{"formula": "CdGaSbSe", "sg": "R3m", "case": "B_{Ga}", "xc": "ML-DD-RSH-CAM", "remark": "further charges may be stable", "transition level above valence band (+1/0) [eV]": 0.01}
{"formula": "F", "sg": "P-1", "case": "Si_{F}", "xc": "ML-HSE06", "remark": "further charges may be stable", "transition level above valence band (+1/0) [eV]": 3.20}